Rough figures, taken from calculations and perturbed at random

crystal & symmetry & system & method & result \\
\hline
orthorhombic Si$_{2}$N$_{2}$O & - & $\mathrm{Mn_{i}}$ diffusion, q=+2, unpaired electrons: 5 & approximate r²SCAN & migration barrier (along [0 0 1]) 0.66 eV \\
monoclinic ZrO$_{2}$ & - & diffusion of Zr-site Sn via Zr vacancies, q=-4 & approximate r²SCAN & migration barrier (along [0 0 1]) 2.53 eV \\
HfSiO4 & I41/amd & Ag migration by the interstitial mechanism, zircon-type, charge 0, unpaired electrons: 1 & approximate r²SCAN & migration barrier (along [0 0 1]) 0.08 eV \\
bulk 2H-WS$_{2}$ & - & $\mathrm{Fe_{i}}$ diffusion, q=+1, unpaired electrons: 3 & approximate r²SCAN & migration barrier (within the (0 0 1) plane) 0.85 eV \\